ML-r2SCAN+rVV10 gives CaCd7Te16 (space group R-3) an effective mass (holes) of 0.72 m_0.
ML-r2SCAN gives Cs2NdIO6 (space group Fm-3m) a bulk modulus K of 114 GPa.